Surrogate-model predictions

fcc Au (111)/antiperovskite K$_3$AuO (110)
functional: ML-predicted r2SCAN+rVV10
remark: this method failed a lab check: work of separation
work per unit area to separate the interface into two free surfaces: 0.6 J/m2

orthorhombic InS (100)/monoclinic Sb$_2$AsS$_2$ (20$\bar{1}$)
functional: ML-predicted r2SCAN+rVV10
work per unit area to separate the interface into two free surfaces: 0.25 J/m2

I4/mcm RbN3(112) on P4mm BaTiO3(100)
functional: ML-predicted r2SCAN+rVV10
work per unit area to separate the interface into two free surfaces: 0.73 J/m2

Na (110)/B-terminated MgB$_2$ (10$\bar{1}$4) interface
functional: ML-predicted r2SCAN+rVV10
remark: this method has passed no lab check, and failed one on pairs that react
reversible work per unit area to separate the interface into two free surfaces: 1.11 J/m2

Cu (111)/BaSO$_4$ (100) interface
functional: ML-predicted r2SCAN+rVV10
remark: this method failed a lab check: a work of adhesion's change between two substrates
reversible work per unit area to separate the interface into two free surfaces: 0.52 J/m2

AgMg (110)/ScPO$_4$ (100) interface
functional: ML-predicted r2SCAN+rVV10
remark: this method failed a lab check: a work of adhesion's change between two substrates
reversible work per unit area to separate the interface into two free surfaces: 0.78 J/m2

Pna21 MgGeN2(010) on Pbcn CaNb2O6(100)
functional: ML-predicted r2SCAN+rVV10
work per unit area to separate the interface into two free surfaces: 1.55 J/m2

tetragonal CoPt (101)/cubic VH$_2$ (111)
functional: ML-predicted r2SCAN+rVV10
work per unit area to separate the interface into two free surfaces: 3.08 J/m2

Ga (010)/CeO$_2$ (110) interface
functional: ML-predicted r2SCAN+rVV10
remark: this method failed a lab check: a work of adhesion's change between two substrates
reversible work per unit area to separate the interface into two free surfaces: 1.5 J/m2

Li (110)/ZrSi (210) interface
functional: ML-predicted r2SCAN+rVV10
remark: this method has passed no lab check, and failed one on pairs that react
reversible work per unit area to separate the interface into two free surfaces: 1.67 J/m2

bcc Cs (111)/fcc Ni (111)
functional: ML-predicted r2SCAN+rVV10
work per unit area to separate the interface into two free surfaces: 0.9 J/m2

α-Ga (100)/rhombohedral Bi (01$\bar{1}$2)
functional: ML-predicted r2SCAN+rVV10
work per unit area to separate the interface into two free surfaces: 0.79 J/m2